Calculated results with some random noise added

When the C_{i}-F_{i} associate in 4H-SiC in P6_3mc, hexagonal is calculated with approximate HSE, the pair binding energy (C_{i}[0] + F_{i}[−1] ⇌ (C_{i}–F_{i})[−1], > 0 is attractive) is 0.31 eV.
We ran approximate HSE on the Zn_{Ga}-V_{O} associate in monoclinic InGaZnO4 in P2/m, monoclinic (alloy in an ordered configuration) and found that its pair binding energy (Zn_{Ga}[−1] + V_{O}[0] ⇌ (Zn_{Ga}–V_{O})[−1], > 0 is attractive) is -0.07 eV.
We ran approximate HSE on the P_{Ge}-Sb_{Ge} associate in Ge and found that its pair binding energy (P_{Ge}[+1] + Sb_{Ge}[+1] + 2 e⁻ ⇌ (P_{Ge}–Sb_{Ge})[0], > 0 is attractive) is 0.05 eV.
When C on O's site next to N on O's site in HfZrO4 in Pc (an ordered alloy) is calculated with approximate HSE (remark: a level of C_O–N_O may be missing), the pair binding energy (C_{O}[+1] + N_{O}[−1] ⇌ (C_{O}–N_{O})[0], > 0 is attractive) is 1.96 eV.
We ran approximate HSE on Sr on La's site next to Zr on La's site in hexagonal La2O3 in P-3m1 (remark: the host may rearrange around Sr_La–Zr_La(+1)) and found that its pair binding energy (Sr_{La}[0] + Zr_{La}[+1] ⇌ (Sr_{La}–Zr_{La})[+1], > 0 is attractive) is 0.2 eV.
When the Hf_{Al}-La_{Al} associate in sapphire (Al2O3) is calculated with approximate HSE, the pair binding energy (neutral defects, > 0 is attractive) is 0.17 eV.
We ran approximate HSE on the Lu_{Hf}-Mg_{Hf} associate in monoclinic HfO2 in P2_1/c, monoclinic and found that its pair binding energy (Lu_{Hf}[−1] + Mg_{Hf}[−2] ⇌ (Lu_{Hf}–Mg_{Hf})[−3], > 0 is attractive) is -0.57 eV.
We ran approximate HSE on the Cl_{O}-H_{i} associate in cubic Cu2O in Pn-3m, cubic and found that its pair binding energy (neutral defects, > 0 is attractive) is 1.49 eV.
When the Ca_{Zr}-Sc_{Zr} associate in baddeleyite (ZrO2) is calculated with approximate HSE, the pair binding energy (Fermi level in the middle of the gap, > 0 is attractive) is 0.02 eV.
When the S_{Si}-Cl_{i} associate in Si is calculated with approximate HSE, the pair binding energy (S_{Si}[0] + Cl_{i}[0] ⇌ (S_{Si}–Cl_{i})[0], > 0 is attractive) is 2.2 eV.
We ran approximate HSE on the Li_{Al}-Mg_{Al} associate in AlN and found that its pair binding energy (Li_{Al}[0] + Mg_{Al}[0] ⇌ (Li_{Al}–Mg_{Al})[0], > 0 is attractive) is 0.38 eV.
We ran approximate HSE on the Mn_{Ga}-V_{Ga} associate in GaN and found that its pair binding energy (Mn_{Ga}[0] + V_{Ga}[−1] ⇌ (Mn_{Ga}–V_{Ga})[−1], > 0 is attractive) is 0.94 eV.
We ran approximate HSE on the V_{La}-H_{i} associate in rhombohedral LaAlO3 (remark: the host may rearrange around v_La–H_i(0)) and found that its pair binding energy (neutral defects, > 0 is attractive) is 6.91 eV.
We ran approximate HSE on the Li_{Mg}-Li_{Mg} associate in MgO and found that its pair binding energy (Li_{Mg}[−1] + Li_{Mg}[−1] ⇌ (Li_{Mg}–Li_{Mg})[−2], > 0 is attractive) is -0.07 eV.
When the As_{Si}-Sn_{Ge} associate in zinc-blende SiGe in F-43m, cubic (alloy in an ordered configuration) is calculated with approximate HSE (remark: As_Si–Sn_Ge(+1) can rearrange into a lower defect; Sn_Ge(0) can rearrange into a lower defect), the pair binding energy (neutral defects, > 0 is attractive) is 0.05 eV.
We ran approximate HSE on the Ga_{As}-S_{As} associate in GaAs and found that its pair binding energy (Fermi level at the valence band maximum, > 0 is attractive) is -0.19 eV.